Surrogate-model predictions

{"formula": "α-quartz silicon dioxide", "sg": "P3221", "case": "complex of a F atom occupying an O lattice site and a Ba atom occupying a Si lattice site (FO–BaSi)", "xc": "ML-estimated HSE06", "binding energy Eb for Ba_{Si}′′ + F_{O}^{•} ⇌ (Ba_{Si}–F_{O})′ (energy cost of separating the pair) [eV]": 4.45}
{"formula": "monoclinic zirconium dioxide", "sg": "P21/c", "case": "complex of a Nb atom occupying a Zr lattice site and an In atom occupying a Zr lattice site (NbZr–InZr)", "xc": "ML-estimated HSE06", "binding energy Eb for In_{Zr}′ + Nb_{Zr}^{×} ⇌ (In_{Zr}–Nb_{Zr})′ (energy cost of separating the pair) [eV]": 0.07}
{"formula": "diamond-cubic germanium", "sg": "Fd-3m", "case": "complex of interstitial H and a substitutional Te atom (H_{i}–Te_{Ge})", "xc": "estimated HSE06", "binding energy Eb for neutral pair from neutral constituents (energy cost of separating the pair) [eV]": 1.82}
{"formula": "4H-SiC", "sg": "P63mc", "case": "Ru on Si's site next to interstitial C", "xc": "ML-predicted HSE06", "binding energy Eb for Ru_{Si}^{×} + C_{i}^{×} ⇌ (Ru_{Si}–C_{i})^{×} (energy cost of separating the pair) [eV]": 2.53}
{"formula": "α-aluminum oxide", "case": "complex of a Mn atom occupying an Al lattice site and a C atom occupying an O lattice site (MnAl–CO)", "xc": "ML-estimated HSE06", "binding energy Eb for C_{O}′′ + Mn_{Al}′ ⇌ (C_{O}–Mn_{Al})′′′ (energy cost of separating the pair) [eV]": -0.51}
{"formula": "zinc blende gallium(III) arsenide", "sg": "F-43m", "case": "complex of a La atom occupying a Ga lattice site and an Ag atom occupying a Ga lattice site (LaGa–AgGa)", "xc": "ML-estimated HSE06", "binding energy Eb for Ag_{Ga}′′ + La_{Ga}^{×} ⇌ (Ag_{Ga}–La_{Ga})′′ (energy cost of separating the pair) [eV]": 0.04}
{"formula": "wurtzite GaN", "sg": "P63mc", "case": "P on N's site next to Sn on Ga's site", "xc": "ML-predicted HSE06", "binding energy Eb for Fermi energy at the valence band edge (energy cost of separating the pair) [eV]": -0.23}
{"formula": "wurtzite AlN", "sg": "P63mc", "case": "Cl on N's site next to interstitial K", "xc": "ML-estimated HSE06", "binding energy Eb for Cl_{N}^{×} + K_{i}′ ⇌ (Cl_{N}–K_{i})′ (energy cost of separating the pair) [eV]": 0.85}
{"formula": "IGZO", "sg": "P2/m", "case": "complex of a N atom occupying an O lattice site and a Cd atom occupying a Ga lattice site (NO–CdGa), long-range-ordered alloy", "xc": "ML-HSE06", "binding energy Eb for Cd_{Ga}′ + N_{O}^{••••} ⇌ (Cd_{Ga}–N_{O})^{•••} (energy cost of separating the pair) [eV]": 1.94}
{"formula": "cubic calcium fluoride", "case": "complex of interstitial Be and an Al atom occupying a Ca lattice site (Be_{i}–Al_{Ca})", "xc": "ML-predicted HSE06", "binding energy Eb for neutral pair from neutral constituents (energy cost of separating the pair) [eV]": 1.02}
{"formula": "cubic yttria", "sg": "Ia-3", "case": "complex of interstitial Cu and a Zn atom occupying an Y lattice site (Cu_{i}–Zn_{Y})", "xc": "ML-HSE06", "binding energy Eb for Zn_{Y}′ + Cu_{i}^{•} ⇌ (Zn_{Y}–Cu_{i})^{×} (energy cost of separating the pair) [eV]": 1.03}
{"formula": "ordered Hf0.5Zr0.5O2", "sg": "Pc", "case": "complex of a Zn atom occupying a Hf lattice site and a Ta atom occupying a Hf lattice site (ZnHf–TaHf), long-range-ordered alloy", "xc": "surrogate HSE06", "binding energy Eb for Fermi energy at the conduction band edge (energy cost of separating the pair) [eV]": -0.84}
{"formula": "β-silicon nitride", "case": "complex of an Y atom occupying a Si lattice site and a Ti atom occupying a Si lattice site (YSi–TiSi)", "xc": "ML-HSE06", "binding energy Eb for Ti_{Si}^{×} + Y_{Si}′ ⇌ (Ti_{Si}–Y_{Si})′ (energy cost of separating the pair) [eV]": 0.14}
{"formula": "carbon", "sg": "Fd-3m", "case": "complex of a substitutional Sn atom and a substitutional Si atom (SnC–SiC)", "xc": "ML-HSE06", "binding energy Eb for Si_{C}^{×} + Sn_{C}^{×} ⇌ (Si_{C}–Sn_{C})^{×} (energy cost of separating the pair) [eV]": -3.18}
{"formula": "h-boron nitride", "case": "complex of a Ge atom occupying a B lattice site and a B-on-N antisite defect (GeB–BN)", "xc": "estimated HSE06", "binding energy Eb for B_{N}^{×} + Ge_{B}^{•} ⇌ (B_{N}–Ge_{B})^{•} (energy cost of separating the pair) [eV]": 1.38}
{"formula": "rutile germania", "sg": "P42/mnm", "case": "complex of a Ti atom occupying a Ge lattice site and a Ba atom occupying a Ge lattice site (TiGe–BaGe)", "xc": "ML-estimated HSE06", "binding energy Eb for Ba_{Ge}′ + Ti_{Ge}^{×} ⇌ (Ba_{Ge}–Ti_{Ge})′ (energy cost of separating the pair) [eV]": 0.36}
{"formula": "zincite (zinc(II) oxide)", "case": "complex of a F atom occupying an O lattice site and a Cd atom occupying a Zn lattice site (FO–CdZn)", "xc": "estimated HSE06", "binding energy Eb for Fermi energy at mid-gap (energy cost of separating the pair) [eV]": 0.14}
{"formula": "ceria (cerium dioxide)", "sg": "Fm-3m", "case": "complex of interstitial H and interstitial Cu (H_{i}–Cu_{i})", "xc": "ML-HSE06", "binding energy Eb for neutral pair from neutral constituents (energy cost of separating the pair) [eV]": 0.74}
{"formula": "hexagonal La2O3", "sg": "P-3m1", "case": "Li on La's site next to a vacancy of O", "xc": "ML-predicted HSE06", "binding energy Eb for Li_{La}^{×} + V_{O}^{••} ⇌ (Li_{La}–V_{O})^{••} (energy cost of separating the pair) [eV]": 0.96}
{"formula": "bixbyite scandia", "case": "complex of a missing O atom and a Re atom occupying a Sc lattice site (VO–ReSc)", "xc": "ML-estimated HSE06", "binding energy Eb for neutral pair from neutral constituents (energy cost of separating the pair) [eV]": 1.01}
{"formula": "diamond cubic Si", "sg": "Fd-3m", "case": "interstitial Cu next to interstitial Cu", "xc": "surrogate HSE06", "binding energy Eb for Cu_{i}^{×} + Cu_{i}^{•} ⇌ (Cu_{i}–Cu_{i})^{•} (energy cost of separating the pair) [eV]": 0.27}
{"formula": "zinc blende ZnTe", "case": "complex of a Se atom occupying a Te lattice site and a N atom occupying a Te lattice site (SeTe–NTe)", "xc": "ML-HSE06", "binding energy Eb for neutral pair from neutral constituents (energy cost of separating the pair) [eV]": 0.05}
{"formula": "beta-gallium(III) oxide", "case": "complex of the O self-interstitial and a missing Ga atom (O_{i}–V_{Ga})", "xc": "surrogate HSE06", "binding energy Eb for neutral pair from neutral constituents (energy cost of separating the pair) [eV]": 2.35}
{"formula": "rutile SnO2", "sg": "P42/mnm", "case": "C on O's site next to Nb on Sn's site", "xc": "surrogate HSE06", "binding energy Eb for C_{O}′ + Nb_{Sn}^{•} + e⁻ ⇌ (C_{O}–Nb_{Sn})′ (energy cost of separating the pair) [eV]": 0.64}